Estimates, from a fitted model

For each compound: ML-estimated room-temperature thermal conductivity [W/m·K]; ML-estimated Debye temperature [kelvin]; ML-estimated bulk modulus [GPa]
Li0.6Sn2As1.9P0.1: 3.19 230 42
CuBa0.41Sn1.59S4: 0.88 270 54
Mg2Ge0.92Si0.08: 4.45 490 54
InAs0.27Sb0.73 [F-43m, No. 216]: 6.7 210 50
Sr1.6Ti0.4O3 [R-3]: 1.81 420 110
Mg2Ge0.54Si0.46: 4.04 520 54
Ni3Nd2Se2: 4.40 260 90
Li0.0088Cu0.8712Ag0.1InTe2: 2.39 190 41
Sr3Sb2 (tristrontium diantimonide): 1.31 200 35
FeGeS2: 3.59 330 56
CoBiCl2S: 0.97 190 38
CeIrO4: 7.6 380 220
PtCr2S4: 3.45 320 90
Pb2Pd3S2: 3.05 170 65
SrBe(PO4)F [P212121, No. 19]: 2.20 520 90
KYMo2O8: 3.06 320 61